Calculated results with some random noise added

approximate HSE06 run on wurtzite GaN, 1NN complex of one Cd atom in place of a host Ga atom with the Ge_Ga substitutional defect finished: E_B (neutral) = 3.38 eV
approximate HSE06 run on ZB GaAs, Te_As substitution paired with substitutional zinc on the gallium sublattice finished: neutral complex dissociation energy = 1.8 eV
approximate HSE06 run on 4H-SiC, nearest-neighbour configuration of substitutional Ti on the Si site and the O interstitial finished: fixed-charge binding energy (q = +1) = 0.88 eV
approximate HSE06 run on diamond cubic Si, Sb_Si-Si_i complex finished: fixed-charge binding energy for Sb_Si(+1) + Si_i(+2) → Sb_Si–Si_i(+3) = -0.72 eV
approximate HSE06 run on h-BN, complex of Be at a B site and a V_B vacancy (remark: Be_B–v_B(0) can rearrange into a lower defect; Be_B–v_B(0) has rearranged away from the named sites; Be_B–v_B can rearrange into a lower defect; v_B can rearrange into a lower defect) finished: binding energy (positive if they attract) (between neutral defects) = 2.73 eV
approximate HSE06 run on monoclinic HfO2, complex of a S atom occupying an O site and Sn at a Hf site (remark: the host may rearrange around S_O–Sn_Hf(+6); S_O–Sn_Hf(+6) may not be converged; the host may rearrange around S_O(+6); S_O(+6) may not be converged; a level of S_O–Sn_Hf may be missing) finished: energy gain upon S_O(+6) + Sn_Hf(0) → S_O–Sn_Hf(+6) = 0.12 eV
approximate HSE06 run on cubic Y2O3 (Ia-3), substitutional Ge on the Y site and one H atom in an interstitial position side by side finished: binding energy (positive if they attract) (Ge_Y(+1) + H_i(-1) → Ge_Y–H_i(0)) = 1.2 eV
approximate HSE06 run on Hf0.5Zr0.5O2 in hafnia's polar orthorhombic form, with Hf and Zr in alternate (001) planes, complex of C at a site normally held by O and the Ta_Hf substitutional defect at nearest-neighbour separation finished: binding energy for all-neutral constituents = 2.87 eV
approximate HSE06 run on wurtzite AlN, B_Al-Li_Al pair finished: binding energy (positive if they attract) (B_Al(0) + Li_Al(0) → B_Al–Li_Al(0)) = 1.15 eV
approximate HSE06 run on alpha-Al2O3 (R-3c), C_O-La_Al pair (remark: C_O–La_Al(+6) may not be converged; the host may rearrange around C_O–La_Al(+6); C_O(+6) may not be converged) finished: energy released by the reaction C_O(+6) + La_Al(0) → C_O–La_Al(+6) = 2.55 eV
approximate HSE06 run on rutile TiO2, Mg at a Ti site beside an Al_Ti substitution (remark: sensitive to the host's soft mode) finished: fixed-charge binding energy for Al_Ti(-1) + Mg_Ti(-2) → Al_Ti–Mg_Ti(-3) = -0.1 eV
approximate HSE06 run on α-quartz SiO2, substitutional Mg on the Si sublattice next to S at an O site (remark: Mg_Si–S_O(+3) has rearranged away from the named sites; Mg_Si–S_O(+3) may not be converged; the host may rearrange around Mg_Si–S_O(+3); the host may rearrange around Mg_Si(+1); a lower state of Mg_Si(+1) may be missing; S_O(+2) may not be converged; the host may rearrange around S_O(+2)) finished: binding energy (positive if they attract) (Mg_Si(+1) + S_O(+2) → Mg_Si–S_O(+3)) = 7.23 eV
approximate HSE06 run on 2H-MoS2 (P63/mmc), complex of P at a site normally held by S and the F_S substitutional defect at nearest-neighbour separation finished: binding energy (positive if they attract) (Fermi level at mid-gap) = 0.14 eV
approximate HSE06 run on monoclinic ZrO2, complex of Nb in place of one Zr atom and an O vacancy finished: pair binding energy (Nb_Zr(-1) + v_O(-1) → Nb_Zr–v_O(-2)) = 0.14 eV
approximate HSE06 run on bixbyite Sc2O3, nearest-neighbour pair of the O monovacancy and Mg occupying one Sc site finished: binding energy in the neutral charge state = 4.08 eV
approximate HSE06 run on β-Si3N4, Mg on Si's site next to Ti on Si's site (remark: some electrons of Mg_Si–Ti_Si(-3) may be the host's own) finished: binding energy (positive if they attract) (Mg_Si(-2) + Ti_Si(-1) → Mg_Si–Ti_Si(-3)) = -1.4 eV
approximate HSE06 run on wurtzite ZnO, S on O's site next to Si on Zn's site (remark: the host may rearrange around S_O(+2)) finished: binding energy evaluated at the valence band's top = -1.2 eV
approximate HSE06 run on 2H-WSe2, Re on W's site next to a vacancy of W (remark: the donor level of Re_W is probably too deep) finished: binding energy of the complex formed via Re_W(+1) + v_W(-2) → Re_W–v_W(-1) = 1 eV
approximate HSE06 run on hafnon (HfSiO4), substitutional Y on the Hf sublattice beside B at a Si site finished: complex binding energy with E_F at mid-gap = -0.48 eV
approximate HSE06 run on rhombohedral LaAlO3, 1NN complex of one N atom in place of a host O atom with a single N atom replacing O finished: binding energy associated with N_O(0) + N_O(0) → N_O–N_O(0) = 0.88 eV
approximate HSE06 run on cubic diamond (C), substitutional oxygen on the carbon sublattice beside oxygen at a carbon site finished: binding energy (positive if they attract) (Fermi level at the conduction band's bottom) = 4.13 eV
approximate HSE06 run on zinc-blende BAs, vacancy left by a missing B atom directly beside the As monovacancy (remark: v_As–v_B can rearrange into a lower defect; v_As(+1) can rearrange into a lower defect) finished: energy lowering upon pairing, v_As(+1) + v_B(0) → v_As–v_B(+1) = 1.73 eV
approximate HSE06 run on hexagonal La2O3 (P-3m1), empty La lattice site in the first coordination shell of Si on the La sublattice (remark: Si_La–v_La can rearrange into a lower defect) finished: binding energy (attraction positive) for Si_La(+1) + v_La(-3) → Si_La–v_La(-2) = 0.53 eV
approximate HSE06 run on zinc-blende ZnTe, single Cl atom replacing Te next to substitutional Cl on the Te site (remark: the host may rearrange around Cl_Te–Cl_Te(0); the host may rearrange around Cl_Te(-1)) finished: pair binding energy (Cl_Te(-1) + Cl_Te(+1) → Cl_Te–Cl_Te(0)) = 1 eV